Properties predicted by machine learning for real and hypothetical materials (not calculations).

ML-r2SCAN+U run on Na2Ca6Mn8H3Si15LaO45 (1-10) surface [P1] finished: specific surface energy = 0.87 J/m²
ML-r²SCAN run on film of largely disordered TlTi on a-HfO2 (remark: a learned potential made the glass; this method failed a lab check) finished: effective gate work function φm,eff = 3.67 eV
ML-r²SCAN run on Au3Zn on InP(001) finished: specific interface energy γi = 0.49 J/m²
ML-r²SCAN run on W2Si (210) surface [Pnma] finished: specific surface energy = 2.43 J/m²
ML-r²SCAN run on Mo3BN5 [P-3] finished: room-temperature resistivity = 51 μΩ-cm
ML-r²SCAN run on Sr3Mg6Si6PdO23 [Cmm2] finished: predicted VBM–CBM gap = 1.86 eV
ML-r2SCAN with HSE06 band edges run on RhGe on top of O-terminated diamond(001) (remark: this method failed a lab check) finished: electron Schottky barrier = 3.21 eV
ML-r2SCAN+rVV10 with HSE06 band edges run on La2Hf2O7(110) with an YAg(100) overlayer (remark: this method failed a lab check) finished: electron Schottky barrier = 1.33 eV
ML-r2SCAN+rVV10 run on NaBr [Cmcm] finished: formation energy per atom = -1.76 eV/atom
ML-r²SCAN run on LiLaZr2N4 [Cmcm] finished: average electron effective mass = 0.44 m_e
ML-r²SCAN run on Ba2AlSi3Ir12 [I4] finished: Drude plasma frequency = 2.30 eV
ML-r2SCAN+rVV10 run on ZnGeO3 [R-3], (10-11) surface finished: IP = 7.66 eV
ML-HSE06 run on LiBaVF6 [P213] finished: predicted VBM–CBM gap = 3.69 eV
ML-HSE06 run on La(CO3)(NO3) [P-6m2], (22-41) surface, from the bulk band edges finished: IP = 8.35 eV
ML-r2SCAN+U run on NaCu3Ti2O6 [P63/mcm] (remark: without LO-TO splitting) finished: highest-frequency Γ mode without LO–TO splitting = 773 1/cm
ML-r2SCAN on a learned potential's paths run on Sc2Mn4Ni3C3 [C2/c], Ni migration by the vacancy mechanism, path: the easiest finished: migration energy = 1.42 eV
ML-r²SCAN run on Cu2As on top of CdSe(0001) finished: specific interface energy γi = 0.34 J/m²
ML-r2SCAN+rVV10 run on ZrTeS [P-3m1] finished: G = 20.1 GPa
ML-r²SCAN run on Sr9O2F14 [P-3] finished: G = 29.9 GPa
ML-r²SCAN run on SrScAlCuAgSe5 [R3m] finished: optical dielectric constant = 7.58
ML-r2SCAN and HSE06 run on BaAlO(BO3) [Cccm] finished: total (electronic + ionic) dielectric constant = 7.6
ML-r2SCAN+rVV10 with HSE06 band edges run on BaHCl(001)/cubic CuI(110) stack finished: valence-band edge of the film above that of the substrate = -0.95 eV
ML-r2SCAN+U run on Li2GeMo3O8 [P63mc] finished: compression modulus = 170 GPa
ML-r²SCAN run on Hf2CuS2N2 [C2/m] finished: G = 49 GPa